Estimated by a model fitted to DFT

Within estimated r²SCAN+rVV10, I4/m Hf5Te4(100) on Im-3m V(111) is found to have an ideal work of separation (W_sep) of 2.49 J/m^2.
tetragonal NbTe4(100) grown on cubic BAs(100) was studied in estimated r²SCAN+rVV10 (remark: this method failed a lab check: work of separation), where its ideal work of separation (W_sep) equals 0.81 J/m^2.
I4/mmm NbGa3(112) on P42/mnm MoO2(101) was studied in estimated r²SCAN+rVV10, where its ideal work of separation (W_sep) equals 2.21 J/m^2.
Within estimated r²SCAN+rVV10, trigonal IrGe4(10-11) grown on cubic SrS(100) (remark: this method failed a lab check: work of separation) is found to have an ideal work of separation (W_sep) of 0.68 J/m^2.